Machine-learning estimates, not calculations

bismuth iridate (100) [Fd-3m] on a gallium oxide (01-12) [R-3c] substrate by estimated r2SCAN+rVV10 (remark: this method failed a lab check: work of separation) -> work of separation W_sep 1.3 J m⁻²
ruthenium aluminide (110)/titanium dioxide (001) (anatase structure) by estimated r2SCAN+rVV10 (remark: this method failed a lab check: a work of adhesion's change between two substrates) -> work of separation W_sep 1.6 J m⁻²
MgAu(110) [Pm-3m] on a titanium dioxide (101) [P42/mnm] substrate by estimated r2SCAN+rVV10 (remark: this method failed a lab check: work of separation) -> work of separation W_sep 1.6 J m⁻²
Pm-3m Cu3Au(100) on P-4m2 Si3Ge(110) [diamond structure (100)] by estimated r2SCAN+rVV10 (remark: this method failed a lab check: work of separation) -> work of separation W_sep 3 J m⁻²
I-42d MgSiAs2(001) on I4/mmm Sr2ZnN2(001) by estimated r2SCAN+rVV10 -> work of separation W_sep 0.6 J m⁻²
Ta4AlC3(0001) [P63/mmc] on a germanium(100) [Fd-3m] substrate by estimated r2SCAN+rVV10 (remark: this method failed a lab check: work of separation) -> work of separation W_sep 3.1 J m⁻²
RbHoO2(10-11) [R-3m] on a silica(100) [P41212] substrate by estimated r2SCAN+rVV10 -> work of separation W_sep 1.8 J m⁻²
NdPt2(100) [Fd-3m] on a strontium oxide (100) [Fm-3m] substrate by estimated r2SCAN+rVV10 (remark: this method failed a lab check: work of separation) -> work of separation W_sep 1.3 J m⁻²